All results below come from a machine-learned surrogate that estimates what the named method would give; none is a calculation or measurement. Some random noise has been added.

The table lists the estimated HSE06 neutral-pair binding energy (positive when the pair is more stable than its separate neutral parts) for substitutional Y on the Zn site and S at a site normally held by Se on neighbouring sites in zinc-blende ZnSe as about 1.0 eV.
The entry for a pair of adjacent defects in bixbyite Sc2O3 comprising interstitial Al and the Ta_i defect records the estimated HSE06 pair dissociation energy (energy needed to split the neutral pair into isolated neutral defects) as 0.5 eV.
Checked the estimated r2SCAN segregation energy (energy change on moving the dopant from inside the semiconductor to its most stable interface site) for Cl at an interstitial site at the interface of Si(110) with an overlayer of TaB2 (AlB2 type) (remark: an idealized interface) and got about -1.0 eV.
The estimated HSE06 defect binding energy (pair and separate parts all uncharged, positive means bound) for the centre in zinc-blende BAs resulting from the capture of Li at an interstitial site by a vacancy left by a missing B atom is about 2.04 eV.
At the estimated HSE06 level, the trapping energy (energy released when the neutral cluster binds one more neutral interstitial) for the complex formed when a single Cl interstitial joins the vacancy-dopant cluster Ge3V in silicon is 3.7 eV.
Q: What is the estimated HSE06 neutral-state binding energy for Ta occupying one Sn site in the first coordination shell of Hf substituting for Sn in litharge-type SnO? A: -0.1 eV.
For N occupying one O site immediately neighbouring the Re-on-Hf substitution in HfO2 (Pca21), the binding energy (cost of moving the two defects far apart, all species neutral) at the estimated HSE06 level of theory is 2.6 eV.
Here the binding energy (cost of moving the two defects far apart, all species neutral) for one Cl atom in an interstitial position with a vacancy on the O sublattice as its nearest neighbour in rutile SnO2 is given by estimated HSE06 as 6.35 eV.
The estimated r2SCAN+rVV10 prediction for the film-substrate work of separation (including relaxation, with the impurity remaining on the surface where it is more stable) of Os(0001) bonded to β-gallia-type Ga2O3(100) with Si impurities at 1.3e15 cm⁻² in between (remark: this method failed a lab check: a work of adhesion's change between two substrates) is about 0.5 J/m2.
If you need the best-site segregation energy for H at an interstitial site at the V3Ge/SiGe(110) interface (remark: an idealized interface), estimated r2SCAN gives -1.6 eV.
Density functional theory with estimated HSE06 puts the pairwise binding energy for W substituting for Si next to the Ag_i defect in SiGe, ordered as zinc blende (the real alloy is random) (remark: all defects neutral) at 1.6 eV.
The short answer is that the estimated r2SCAN segregation energy (energy change on moving the dopant from inside the semiconductor to its most stable interface site) for Al at an interstitial site placed at the amorphous TiO2-on-Si(001) interface (remark: an idealized interface; a learned potential made the glass) is about -3.5 eV.
For reference, the estimated r2SCAN+rVV10 relaxed work of separation for an interface holding H at an areal density of 9.3 nm^-2 between Au(111) and RuO2(100) (rutile structure) (remark: this method has passed no lab check, and failed one on pairs that react) is about 0.5 J/m².
The estimated HSE06 data give the defect-defect binding energy for the nearest-neighbour pair of a single Ta interstitial and the Pt interstitial in SiGe (remark: all defects neutral) as 0.81 eV.
Entry for S occupying one O site and the Pt-on-Zn substitution on neighbouring sites in InGaZnO4 (P2/m): estimated HSE06 binding energy (neutral pair relative to its separate neutral parts, positive if bound) = 0.3 eV.
